Task: estimate the ML-r²SCAN result for SnYZn in P6₃/mmc, no. 194.
Answer: average linear thermal expansion coefficient at 300 K 13 10⁻⁶/K

Task: estimate the ML-r²SCAN, quasi-harmonic to first order result for CaO₄S in C2/c, no. 15.
Answer: α_V/3 at 300 K (r2SCAN) 16 10⁻⁶/K

Task: estimate the ML-r²SCAN, quasi-harmonic to first order result for Nb₂RhV₃ in P6̄2m, no. 189.
Answer: α_V/3 at 300 K (r2SCAN) 7 10⁻⁶/K

Q: What does ML-r²SCAN give for In₂O₂₁V₈ in P1, no. 1?
A: The average linear thermal expansion coefficient at 300 K is 6 10⁻⁶/K.

Task: estimate the ML-r²SCAN result for AlC₉Sb₄Ti₁₄ in Pnnm, no. 58.
Answer: average linear thermal expansion coefficient at 300 K 8 10⁻⁶/K

Q: What does ML-r²SCAN give for L21 AlNi₂Zr?
A: The average linear thermal expansion coefficient at 300 K is 12 10⁻⁶/K.

Q: What does ML-r²SCAN give for SbTe in R3̄m, no. 166?
A: The average linear thermal expansion coefficient at 300 K is 16 10⁻⁶/K.

Task: estimate the ML-r²SCAN+U result for O₈W₃Zn₂ in P6₃mc, no. 186.
Answer: average linear thermal expansion coefficient at 300 K 5 10⁻⁶/K

Task: estimate the ML-r²SCAN, quasi-harmonic to first order result for CaMg₂O₇Si₂ in Cmcm, no. 63.
Answer: α_V/3 at 300 K (r2SCAN) 5 10⁻⁶/K

Q: What does ML-r²SCAN, quasi-harmonic to first order give for FeGeV₂ in Ama2, no. 40?
A: The α_V/3 at 300 K (r2SCAN) is 10 10⁻⁶/K.

Q: What does ML-r²SCAN, quasi-harmonic to first order give for Al₈O₃₄Sb₃V₇ in P1̄, no. 2?
A: The α_V/3 at 300 K (r2SCAN) is 5 10⁻⁶/K.

Task: estimate the ML-r²SCAN result for AgLa₃Si₂ in Pnma, no. 62.
Answer: average linear thermal expansion coefficient at 300 K 11 10⁻⁶/K